ML-HSEsol gives Sc8ZnGa2Se4S12 (Cc, #9) a static εr of 15.7.
ML-r²SCAN with hybrid band edges predicts that a-SiO1.71P0.19 on top of 4H-SiC (remark: a learned potential made the glass; this method failed a lab check) has a conduction band offset (Si1O1.71P0.19 relative to 4H-SiC) of 3.38 eV.
ML-r2SCAN meta-GGA predicts that a solid solution of nitrogen in titanium at a temperature of 900 K has a free energy of grain boundary segregation of -0.04 eV.
ML-r2SCAN meta-GGA gives CrPt4Ga2Al (R-3m) a bulk modulus of 188 GPa.
ML-r²SCAN+rVV10 with HSE06 band edges predicts that the V_Bi defect in BiYTe3 (R3m, #160) (remark: further charges may be stable) has an ε(0/-1) − Ev of 0.00 eV.
an ML model of the study of a defect (r²SCAN, against HSE06's band edges) gives the Ag_Zn defect in zinc orthotitanate (Zn2TiO4) (R-3, #148) (remark: further charges may be stable) a defect formation energy at mid-gap under the most favorable growth conditions of 1.58 eV.
ML-HSE06 on a learned potential's paths gives S migration by the vacancy mechanism in HgS (F-43m) (charge: -2, path: the easiest) a migration energy of 0.67 eV.
ML-r2SCAN meta-GGA gives the neutral V_O defect in Li2PdP4O12 (P-1, #2) (at the O-rich extreme) a defect formation energy of 3.63 eV.
ML-RPBE predicts that CuY2O4(100) (Fd-3m, #227) has a RPBE-calculated oxygen adsorption energy ΔE_O* of 2.32 eV.
ML-r2SCAN meta-GGA gives non-crystalline La18.3Si10.6Al9.3Y4.2O34.5N23 (remark: a learned potential made the glass) a predicted gap with tail states of 2.85 eV.
ML-r2SCAN meta-GGA predicts that BaZn2V2O8 (I4_1/acd, #142) has a static εr of 13.1.
ML-HSE06 hybrid DFT predicts that Sc2GaNi3SnPt (P3m1, #156) has a predicted bandgap of 0.00 eV.
ML-r2SCAN meta-GGA predicts that Mo3Al/a-Al2O3, interfacial oxygen 2 nm⁻² (remark: a learned potential made the glass) has a W_sep (unrelaxed) of 2.06 J m⁻².
ML-r²SCAN+rVV10 with HSE06 band edges predicts that Al on Cd's site in CdInPSe (R3m) (remark: further charges may be stable) has an ε(+1/0) − Ev of 1.34 eV.
ML-DFT (PBEsol) gives Li4NiPdO6 (P3m1) a static εr of 15.9.
ML-r2SCAN meta-GGA predicts that paired Mo-on-Si and Si-on-Mo antisites in Mo4Si (Pccm, #49) (charge: 0) has an antisite pair formation energy (nearby sites) of 1.88 eV.
ML-r²SCAN+rVV10 with HSE06 band edges predicts that the C49 ZrSi2(010)/rhombohedral BaNiF6(10-10) interface (remark: this method failed a lab check) has an n-type Schottky barrier of 0.50 eV.
ML-r2SCAN meta-GGA gives the YIn3–Cd2SeTe(001) interface an interfacial energy of -0.39 J m⁻².
ML-r2SCAN meta-GGA predicts that YbMgSi (Pnma, #62) has a modulus of rigidity of 44.9 GPa.
ML-r2SCAN meta-GGA predicts that CaPdAu3 (P2_1/m, #11) has a free-carrier plasma frequency of 4.44 eV.
ML-r2SCAN meta-GGA predicts that crystalline RhMoC2/a-Al2O3, interfacial oxygen 7 nm⁻² (remark: a learned potential made the glass) has a W_sep (unrelaxed) of 1.81 J m⁻².
ML-r2SCAN meta-GGA predicts that CuSe3O9 (Cc) has an effective mass (holes) of 16.0 m_e.
ML-r2SCAN meta-GGA gives Ni4GeO6 (P-3m1, #164) a bulk modulus of 189 GPa.
ML-r2SCAN meta-GGA gives Li4Sr3Si2N6(20-1) (C2/m, #12) a VBM depth below vacuum of 2.46 eV.